# Estimates from a network trained on simulations for real and hypothetical materials (not simulated directly)

With ML-RPBE, we obtain for the (0001) surface of MoSb2 in P6222 an adsorption energy of OH calculated with the RPBE functional of -0.23 eV.
Calculations on the (111) surface of Sr3Zr2O7 in P2/c with an ML model of the study of adsorption in HSE06+D4 (starting from r2SCAN's structures) yield a H adsorption energy (HSE06+D4) of 0.69 eV.